{"formula": "In8Ca3Ba3O18(111) slab", "sg": "No. 53", "xc": "ML-r2SCAN", "ionization potential [eV]": 4.79}